Provenance: each value below was estimated by a machine-learned model emulating the named method, and none was calculated or measured. Some random noise has been added.

Evaluating the stepwise interstitial binding energy for the complex formed when the Hf interstitial joins a vacancy with four Bi on neighbouring lattice sites in Si (Fd-3m) (remark: all defects neutral) with ML-HSE06 gives 0.94 eV.
Density functional theory with ML-r2SCAN puts the solute segregation energy (energy with the dopant at its preferred interface site less that with it in the semiconductor) for Ag at an interstitial site at the plane of contact between PtGe2 and Ge(001) (remark: an idealized interface) at about -2.7 eV.
What does ML-r2SCAN+rVV10 give for the relaxed separation work of Nb(110) in contact with B-type pentoxide-type Nb2O5(111) across an interface containing 6.9e14 atoms/cm² of N (remark: this method failed a lab check: a work of adhesion's change between two substrates)? 1.5 J/m².
For Ga on the Zn sublattice as a nearest neighbour of substitutional Ti on the Zn site in zinc-blende ZnTe, the binding energy (neutral pair relative to its separate neutral parts, positive if bound) expected from ML-HSE06 is 0.9 eV.
The ML-HSE06 data give the neutral binding energy (referenced to the two isolated neutral defects, positive if pairing is favoured) for Hf at an interstitial site paired with an interstitial Pt atom at nearest-neighbour distance in zircon, ZrSiO4 as 3.0 eV.
For the defect in Si (Fd-3m) made by adding an extra Zr atom between lattice sites to a cluster of four Zn substituted next to a vacancy, we find the ML-HSE06 trap binding energy (last interstitial only, all species neutral, positive if trapped) to be about 2.1 eV.
